Predictions of a model fitted to DFT for possibly hypothetical materials.

ML-r²SCAN+rVV10 run on amorphous tantalum yttrium oxynitride (Y/(Ta+Y) = 0.25, N/(N+O) = 0.5) (remark: a learned potential made the glass) finished: Young's modulus = 132 GPa